Estimates, from a fitted model

ML-estimated lattice constant c [ångströms]
CuH₂ (P3̄m1, #164) | 4.05
SmBePO (R3̄m, #166) | 23.4
Li₃SmBr₆ (R3̄, #148) | 14.9
NaCoSe (P4/nmm, #129) | 7.7
V₂InC (P6₃/mmc, #194) | 14.2
SrBi₂Ag₂ (I4/mmm, #139) | 11.5
SrTl₂F₈ (I4̄, #82) | 8.6
K₂MnCrF₇ (P3₁21, #152) | 8.8
TaTeS (P3̄m1, #164) | 10.5
TbP₂Cu₂ (P3̄m1, #164) | 7.2
Sr₀.₉₉₅₅Pr₀.₀₀₃Ti₀.₅₂Zr₀.₄₈O₃ (I4/mcm, #140) | 8.6
Tb₂CoN₄Ge₂ (I4/mmm, #139) | 9.9
CaFe₂N₂ (I4/mmm, #139) | 8.8
ErBiPt (P6₃mc, #186) | 6.9
La₂TiBr (R3̄m, #166) | 19.0
LiAgGe₃ (I4mm, #107) | 12.2